# Learned estimates of DFT results

ML-r²SCAN gives K2Cd2TeO6 [C2/m] a vibrational free energy at 100 K of 52.3 meV/atom.